orthorhombic Hf₃S₈ (space group Pbam) was studied in ML-DFT-r2SCAN, where its modulus of rigidity equals 29.9 GPa.